compound, symmetry, case, functional, result
Au1 Co1 Ni1 Pd1, No. 156, (101̄3) surface plane, ML-r2SCAN meta-GGA, energy of adsorption of NH₃ (r²SCAN meta-GGA) -0.88 eV
Cs2Er2TeS4O14, P321, (10-11) surface, ML-r2SCAN meta-GGA, energy of adsorption of OH (r²SCAN meta-GGA) 0.56 eV